Machine-learning estimates, not calculations

Formula  Space group  Case  Theory  Remark  Result
4H-carborundum  -  (Sc_Si + Bi_Si) complex  ML-HSE06  -  complex binding energy (Bi_Si′ + Sc_Si′ ⇌ (Bi_Si-Sc_Si)′′, positive means attraction) -0.28 eV
YF3 (yttrium(III) fluoride)  Pnma  V_F-mediated Br_F diffusion, orthorhombic, +1 charge state  ML-predicted r²SCAN  -  migration barrier 1.24 eV
quartz (silicon(IV) oxide)  P3_221  (O_i + Be_i) complex  estimated HSE06  -  complex binding energy (neutral defects, positive means attraction) 5.71 eV
GeO2 (germanium(IV) oxide)  P4_2/mnm  interstitial Se diffusion, rutile, +2 charge state  estimated r²SCAN  -  migration barrier 1.1 eV
zinc-blende ZnSe  F-43m  B on Zn's site next to Nb on Zn's site  ML-predicted HSE06  shallow levels aren't counted  (1+/0) charge transition level above the VBM 1.96 eV
cubic yttrium sesquioxide  Ia-3  (Ni_i + Ga_O) complex  ML-estimated HSE06  shallow levels aren't counted  (2+/1+) charge transition level below the CBM 3.09 eV
SnO (tin(II) oxide)  P4/nmm  interstitial Si diffusion, tetragonal, +4 charge state  ML-r²SCAN  -  migration barrier 1.34 eV
zinc-blende gallium monophosphide  F-43m  (V_P + In_Ga) complex  ML-predicted HSE06  shallow levels aren't counted  (2−/3−) charge transition level above the VBM 2.12 eV
diamond cubic elemental silicon  -  (F_i + Pd_Si) complex  ML-estimated HSE06  shallow levels aren't counted  (0/1−) charge transition level above the VBM 0.87 eV
B4 zinc monoxide  -  (Ti_Zn + Ga_Zn) complex  surrogate HSE06  -  complex binding energy (Fermi energy at mid-gap, positive means attraction) -0.91 eV
wurtzite gallium mononitride  -  (Zn_Ga + Na_Ga) complex  ML-predicted HSE06  -  complex binding energy (Na_Ga′ + Zn_Ga′ ⇌ (Na_Ga-Zn_Ga)′′, positive means attraction) -0.09 eV
HfO2  Pca21  interstitial Fe next to interstitial Fe  ML-HSE06  shallow levels aren't counted  (1+/0) charge transition level above the VBM 3.6 eV
zinc-blende indium monophosphide  F-43m  (Cu_i + W_In) complex  ML-estimated HSE06  -  complex binding energy (neutral defects, positive means attraction) 0.42 eV
β-trisilicon tetranitride  P6_3/m  (Mg_Si + C_N) complex  surrogate HSE06  -  complex binding energy (C_N′ + Mg_Si′′ ⇌ (C_N-Mg_Si)′′′, positive means attraction) -2.08 eV
rutile titanium(IV) oxide  -  (Li_i + Cu_i) complex  estimated HSE06  -  complex binding energy (Cu_i× + Li_i• ⇌ (Cu_i-Li_i)•, positive means attraction) 0.1 eV
C (carbon)  Fd-3m  (Ga_C + Be_C) complex  ML-HSE06  -  complex binding energy (neutral defects, positive means attraction) 4.57 eV
bixbyite diindium trioxide  Ia-3  (Ca_In + Be_In) complex  surrogate HSE06  -  complex binding energy (Fermi energy at the conduction band edge, positive means attraction) -0.19 eV
monoclinic gallium sesquioxide  -  (F_i + Nb_Ga) complex  surrogate HSE06  shallow levels aren't counted  (1+/0) charge transition level above the VBM 3.22 eV
zinc-blende GaAs  F-43m  Nb on Ga's site next to a vacancy of As  ML-estimated HSE06  -  complex binding energy (neutral defects, positive means attraction) 1.3 eV
BN (boron nitride)  P6_3/mmc  interstitial Ru diffusion, hexagonal, neutral  estimated r²SCAN  -  migration barrier 0.35 eV
2H-moly disulfide  -  (Ni_i + V_Mo) complex  estimated HSE06  -  complex binding energy (V_Mo′ + Ni_i× ⇌ (V_Mo-Ni_i)′, positive means attraction) 1.87 eV
Cu2O (red copper oxide)  Pn-3m  interstitial Ar diffusion, cuprite, neutral  ML-HSE06  -  migration barrier 0.38 eV
zircon (ZrSiO4)  -  (Cl_i + N_O) complex  estimated HSE06  -  complex binding energy (N_O• + Cl_i• ⇌ (N_O-Cl_i)••, positive means attraction) 1.12 eV
rock-salt magnesium monoxide  -  (V_Mg + Zn_Mg) complex  ML-estimated HSE06  shallow levels aren't counted  (1+/0) charge transition level above the VBM 0.4 eV
alpha-aluminum(III) oxide  R-3c  (Sc_Al + Ga_O) complex  ML-predicted HSE06  -  complex binding energy (Ga_O••• + Sc_Al× ⇌ (Ga_O-Sc_Al)•••, positive means attraction) 0.7 eV
ordered Hf0.5Zr0.5O2  Pc  (Ta_Hf + B_Hf) complex, an ordered alloy  ML-estimated HSE06  shallow levels aren't counted  (1+/0) charge transition level above the VBM 0.95 eV
HfSiO4  I41/amd  vacancy of Hf next to a vacancy of Si  ML-predicted HSE06  shallow levels aren't counted  (1+/0) charge transition level above the VBM 0.81 eV
α-calcium difluoride  -  (H_i + Hf_Ca) complex  surrogate HSE06  shallow levels aren't counted  (0/1−) charge transition level above the VBM 8.71 eV
ZnTe (zinc telluride)  F-43m  (N_i + C_i) complex  ML-predicted HSE06  -  complex binding energy (Fermi energy at mid-gap, positive means attraction) 1.18 eV
cassiterite (tin(IV) oxide)  -  (W_Sn + Lu_Sn) complex  ML-estimated HSE06  -  complex binding energy (Lu_Sn′ + W_Sn•• ⇌ (Lu_Sn-W_Sn)•, positive means attraction) 1.22 eV
diamond-cubic Ge  Fd-3m  Al on Ge's site next to interstitial C  ML-HSE06  -  complex binding energy (Al_Ge′ + C_i• + h⁺ ⇌ (Al_Ge-C_i)•, positive means attraction) 0.98 eV
cubic Sc2O3  Ia-3  Zn on Sc's site next to Zn on Sc's site  ML-HSE06  -  complex binding energy (Zn_Sc• + Zn_Sc• ⇌ (Zn_Sc-Zn_Sc)••, positive means attraction) 0.74 eV